Estimated by a model fitted to DFT

estimated HSE predicts that Cl_N–Nᵢ in wurtzite AlN [P6₃mc] (remark: shallow levels aren't counted) has a trap level Et − Ev (+3/+2) of 0.51 eV.

ML-HSE predicts that interstitial Li next to interstitial Mn in monoclinic HfO2 [P21/c] has an association energy (Fermi level in the middle of the gap, isolated defects minus complex) of -0.02 eV.

ML-r²SCAN predicts that Caᵢ migration in 3C-CSi (+2 charge state) has a migration barrier of 2.03 eV.

ML-HSE gives Ca on In's site next to Ca on In's site in bixbyite In2O3 [Ia-3] an association energy (Fermi level at the conduction band minimum, isolated defects minus complex) of -0.46 eV.

ML-HSE predicts that Moᵢ migration in cuprite Cu₂O (neutral) has a migration barrier of 0.92 eV.

ML-estimated HSE gives Be on Al's site next to Si on O's site in θ-Al2O3 [C2/m] an association energy (Fermi level at the conduction band minimum, isolated defects minus complex) of -0.73 eV.

ML-HSE predicts that Cu_Ga–Nb_Ga in zinc-blende AsGa has an association energy (neutral defects, isolated defects minus complex) of 1.55 eV.

surrogate r²SCAN gives vacancy-assisted diffusion of substitutional tungsten on yttrium sites in bixbyite O₃Y₂ (neutral) a migration barrier of 3.29 eV.

surrogate HSE gives F_C–Cᵢ in diamond (C) (remark: shallow levels aren't counted) a trap level Et − Ev (+2/+1) of 0.07 eV.

surrogate HSE predicts that Be_Ga–O_Ga in monoclinic GaInO₄Zn [P2/m] (an ordered alloy) (remark: shallow levels aren't counted) has a trap level Et − Ev (0/-1) of 2.54 eV.

ML-predicted HSE predicts that P_O–Fᵢ in alpha-quartz O₂Si (remark: shallow levels aren't counted) has a trap level Et − Ev (+4/+2) of 0.39 eV.

surrogate HSE gives Al_Zr–In_Zr in monoclinic HfO₄Zr [Pc] (an ordered alloy) (remark: shallow levels aren't counted) a trap level Et − Ev (0/-2) of 1.46 eV.

ML-predicted HSE gives Coᵢ migration in zinc-blende BN (+2 charge state) a migration barrier of 1.85 eV.

estimated HSE predicts that Li_Ga–Y_Ga in wurtzite GaN has an association energy ((Li_Ga-Y_Ga)⁰ formed from Li_Ga⁰ + Y_Ga⁰, isolated defects minus complex) of 0.35 eV.